At the ML-r2SCAN level, a Zr₂Pd/AlGaSb₂(001) stack shows an interface energy of 0.02 J/m².

At the ML-r2SCAN level, a neutral tungsten monovacancy (V_W) in W₅Ta₄Ti (P4/mmm) (W-rich) shows a defect formation energy of 2.99 eV.

According to ML-r2SCAN, TiSi2 on CdTe(001) has an interface energy of 1.01 J/m².

At the ML-r2SCAN level, the (010) surface plane of MnCa₃N₃ (Cmcm) (from the bulk band edges) shows an ionization potential of 2.41 eV.

At the ML-r2SCAN+rVV10 with HSE06 band edges level, Zn₂PN₃(100) with an AuI(001) overlayer shows a valence offset (film less substrate) of 0.45 eV.

According to ML-HSE06, Bi₂AgFeK₂Te₆O₂₄ (Pmma) has an electronic permittivity of 4.20.

According to ML-r2SCAN, an YNi₃/6H-SiC(0001̄) stack has an interface energy of 1.06 J/m².

According to ML-r2SCAN+rVV10 with HSE06 band edges, KLaO₂(0001) contacted by TiC(100), fit 2 (remark: this method failed a lab check) has an electron barrier of 4.43 eV.